Approximate values from a learned model for real and hypothetical materials (not simulated directly).

ML-r2SCAN+rVV10 run on amorphous Ge22In26Se52 (remark: a learned potential made the glass) finished: formation energy = -0.36 eV/atom